{"formula": "YGe7IrPt2O22", "sg": "R3m", "xc": "ML-r2SCAN meta-GGA", "bulk modulus B [GPa]": 180}
{"formula": "CoCr2F8", "sg": "C2/m", "xc": "ML-r2SCAN meta-GGA", "TCW [K]": -63}
{"formula": "SnCu2BaS4", "sg": "Ama2, orthorhombic", "xc": "ML-r²SCAN+rVV10", "largest gap in the vibrational density of states (VDOS) [1/cm]": 44}
{"formula": "Y2Ir3Ge5", "sg": "Ibam", "xc": "ML-r2SCAN meta-GGA", "real part ε1 of the complex permittivity for 633 nm light": 6.2}
{"formula": "RuO2(100) grown on GdTaO4(11-1)", "xc": "ML-r²SCAN+rVV10", "shortest interfacial contact distance [Å]": 1.94}
{"formula": "RhInHf2", "sg": "P21/m, monoclinic", "xc": "ML-r2SCAN meta-GGA", "optical dielectric constant (imaginary part, 633 nm)": 20.9}
{"formula": "HgMg8Ba14F46", "sg": "Immm, orthorhombic", "xc": "ML-HSE06 hybrid DFT", "electronic zero-frequency reflectivity R(0)": 0.0397}
{"formula": "Zr21Sc6C26", "sg": "Fm-3m, cubic", "xc": "ML-r2SCAN meta-GGA", "imaginary part of the interband dielectric function at 0.5 eV": 41.1}
{"formula": "Ba2ZrO4(001) grown on CaCd2Sb2(0001)", "xc": "ML-r²SCAN+rVV10", "shortest interfacial contact distance [Å]": 2.22}
{"formula": "Bi3Mn2", "sg": "R-3c, rhombohedral", "xc": "ML-r2SCAN meta-GGA", "C11 [GPa]": 76}
{"formula": "ZnV12AlSrSb", "sg": "Pm-3, cubic", "xc": "ML-r2SCAN meta-GGA", "degree of spin polarisation at the Fermi energy [%]": -3}
{"formula": "Mn2LaPtBa", "sg": "I-4m2, tetragonal", "xc": "ML-r2SCAN meta-GGA", "reflectivity (650 nm) [%]": 51.1}
{"formula": "YBa", "sg": "R-3m, rhombohedral", "xc": "ML-rev-vdW-DF2", "V/N [Å³ per atom]": 45.1}
{"formula": "Pt6Ga12LaSr3", "sg": "P-62m, hexagonal", "xc": "ML-r2SCAN meta-GGA", "λ × ρ0 [×10⁻¹⁶ Ω m²]": 18.4}
{"formula": "TlPd6Ni", "sg": "P4/mmm, tetragonal", "xc": "ML-r2SCAN meta-GGA", "magnitude of the spin polarization at the Fermi level [%]": 36.4}
{"formula": "Ru3Zr2Mg", "sg": "P-3m1, trigonal", "xc": "ML-r2SCAN meta-GGA", "K/G": 2.22}
{"formula": "Ge3Bi4O12", "sg": "I-43d", "xc": "ML-r2SCAN meta-GGA", "abs(dh) [pC/N]": 0.06}
{"formula": "Sn8TaZn7Cu8Ag8Se32", "sg": "I-4, tetragonal", "xc": "ML-r²SCAN+rVV10", "Fermi-level density of states [per eV per atom]": 0.158}
{"formula": "Fr2RaI2Cl2", "sg": "I4/mmm", "xc": "ML-r²SCAN+rVV10", "c-axis hole effective mass [m0]": 5.0}
{"formula": "Ac2Ba2Si2O9", "sg": "Pc, monoclinic", "xc": "ML-r2SCAN meta-GGA", "longitudinal e_max [C/m2]": 0.29}
{"formula": "Co8Zn5HfGe2", "sg": "Cmmm, orthorhombic", "xc": "ML-r2SCAN meta-GGA", "magnetization M [μB/atom]": 0.000}
{"formula": "BeCdSn2P4", "sg": "I-4", "xc": "ML-r²SCAN+rVV10", "speed of sound (transverse waves) [km/s]": 3.05}
{"formula": "Mg2Hf4O11", "sg": "P63, hexagonal", "case": "300 K", "xc": "ML-r2SCAN meta-GGA", "Γ_4ph as a percentage of Γ_total for heat-carrying phonons": 7.2}
{"formula": "Rb2O2H2SeCl4", "sg": "Cmc21, orthorhombic", "xc": "ML-r2SCAN meta-GGA", "vibrational contribution to the free energy at 298 K [meV per atom]": 21}
{"formula": "Au2Ag3Mg3", "sg": "Pmmm, orthorhombic", "xc": "ML-r2SCAN meta-GGA", "density of electronic states at εF [per eV per atom]": 0.272}
{"formula": "Ta7HfHgAg7O24", "sg": "R3, rhombohedral", "xc": "ML-r²SCANh, of the electrons alone, at long wavelengths", "refractive index n": 2.29}
{"formula": "ZrBeTe", "sg": "Cmcm, orthorhombic", "xc": "ML-r²SCAN+rVV10", "Fermi-level density of states [per eV per atom]": 0.244}
{"formula": "RhISe4", "sg": "C2/m, monoclinic", "xc": "ML-r²SCAN+rVV10", "C66 [GPa]": 11.5}
{"formula": "Ruddlesden–Popper Al2Nd2SrO7(1 0 0)", "case": "from the bulk band edges", "xc": "ML-r²SCAN+rVV10", "remark": "4f levels left out", "EA [eV]": 1.09}
{"formula": "PbY8Ge5", "sg": "I-4, tetragonal", "xc": "ML-r2SCAN meta-GGA", "magnetization M [μB/atom]": 0.001}
{"formula": "Rh6CoTe", "sg": "P4/mmm, tetragonal", "xc": "ML-r2SCAN meta-GGA", "average interband ε₂ between 800 and 2500 nm": 68.7}
{"formula": "HfCs2Cl4F2", "sg": "I4/mmm, tetragonal", "xc": "ML-HSE06 hybrid DFT", "estimated lowest direct energy gap with spin–orbit effects [eV]": 5.84}